ML estimates.

Calculations on Cs$_{5}$Br$_{2}$Cl$_{3}$ (C2/m) with ML-r²SCAN+rVV10 yield a crystallographic density D$_{x}$ of 3.56 g/cm^3.

Calculations on zinc-blende ZnTe(110) covered by tetragonal Sr$_{2}$TiO$_{4}$(001) with ML-r²SCAN+rVV10 yield an interface dipole Δ of -2.34 eV.

With ML-r2SCAN, we obtain for YCrGe3 (P63/mmc) a volume-specific absorption cross-section σ$_{abs}$/V of a small sphere in H₂O (400–700 nm) of 9.4 μm²/μm³.

Calculations on KRu$_{2}$(P$_{2}$O$_{7}$)$_{2}$ (P-1) (at T = 300 K) with ML-r2SCAN yield a median mean free path of heat-carrying phonons of 8.0 nm.

Calculations on calcium fluoride (P6/mmm) with ML-r2SCAN yield a F$_{vib}$ including zero-point energy at 50 K of 46.7 meV/atom.

Calculations on VFeCoCuC (P-3m1) with ML-r2SCAN yield a spin polarization P of the electric current of 9 %.

Calculations on AlAsSiTe (P-3m1) with ML-DD-r²SCANH with spin-orbit coupling yield a minimum direct energy gap less the fundamental gap with the dielectric-dependent hybrid DD-r²SCANH of 0.662 eV.

With ML-r2SCAN, we obtain for the calcium gallium germanide CaGaGe$_{3}$ (C2/m) a volume-specific absorption cross-section σ$_{abs}$/V of a small sphere in H₂O (400–700 nm) of 9.1 μm²/μm³.

Calculations on TlScSnCl6 (P312) with ML-r²SCAN + SOC yield a spin-splitting energy ΔE (CB) of 100.6 meV.

With ML-r²SCAN with HSE06 band edges, we obtain for S on As's site in CaMg(AsO4)F (C2/c) (in the growth that favours it most) (remark: further charges may be stable) a formation energy (charge +1, Fermi level at VBM) of -3.22 eV.

Calculations on KNaGa2O(AsO4)2 (Pnma) (at 300 K) with ML-r2SCAN yield a median v$_{g}$ of heat-carrying phonons of 2.04 km s⁻¹.

With ML-r2SCAN, we obtain for the Ni-Ir-Pt compound Ni$_{3}$Ir$_{2}$Pt$_{2}$ (R-3m) a R(550 nm) of 72.0 %.

With ML-r²SCAN+rVV10 and r²SCAN, we obtain for the mercury magnesium sulfide HgMg$_{4}$S$_{5}$ (R3m) an intensity of the strongest infrared line of 1355 km/mol.

With ML-r2SCAN, we obtain for the Ta-Nb-Ir compound Ta$_{2}$NbIr$_{8}$ (Fm-3m) a crystallographic density D$_{x}$ of 19.5 g/cm^3.

Calculations on Ca2CdP2 (P21) with ML-r²SCAN shifted to the HSE06 gap yield a real refractive index (589 nm) of 3.39.

Calculations on the yttrium manganese silicide Y$_{4}$MnSi$_{3}$ (Pmm2) with ML-r2SCAN yield a resistivity–mean free path product (ρλ) of 35.1 ×10⁻¹⁶ Ω m².